Surrogate-model predictions

hexagonal BN, Se_N substitutional defect directly beside a single Mg atom replacing B / surrogate HSE06 / Fermi-level-dependent binding energy at mid-gap: 1.9 eV
monoclinic HfO2, first-neighbour pair formed by the Mn interstitial and one K atom in place of a host Hf atom / ML-HSE06 / binding energy when E_F lies at the host's own trapped hole's level: -0.42 eV